* LaAsSe<sub>3</sub> in Pna2<sub>1</sub>, (010)-oriented surface: ML-r2SCAN meta-GGA γ<sub>surf</sub> 0.36 J/m²
* monolayer GeS on Os(10-10): ML-r2SCAN+rVV10 ideal work of separation (unrelaxed) 3.54 J/m²
* Cd<sub>4</sub>PS<sub>2</sub>I in I4<sub>1</sub>/a, temperature: 300: ML-r2SCAN+rVV10 average lattice thermal conductivity κ<sub>L</sub> at 300 K without isotope scattering (Boltzmann transport equation, r2SCAN) 0.71 W/(m·K)
* HfSc on amorphous ZrO2: ML-r2SCAN meta-GGA (remark: a learned potential made the glass; this method failed a lab check) effective work function of the metal on the dielectric 3.63 eV
* monolayer ZrS3 on Au(111): ML-r2SCAN+rVV10 ideal work of separation (unrelaxed) 0.53 J/m²
* K15Bi17O32 in C2: ML-r2SCAN+rVV10 CBM effective mass 1.66 m_0
* Hg<sub>3</sub>Na<sub>16</sub>Te<sub>8</sub> in P4/mmm: ML-HSE06 hybrid DFT optical dielectric constant 5.51
* melt-quenched amorphous YSiAlTiO$_x$ (Y:Si:Al:Ti = 66:19:9:6): an ML model of a learned potential mass density 4.45 g/cm3